compound & space group & case & functional & remark & acceptor level (1-/0) above Ev [eV] \\
\hline
BBaF2GaO3 & P63/m & Na atom occupying a Ba lattice site & ML-hybrid DFT (HSE06) & further charges may be stable & 0.69 \\
Na3O3Sb & I-43m & C atom occupying a Sb lattice site & ML-r²SCAN with HSE06 band edges & further charges may be stable & 2.48 \\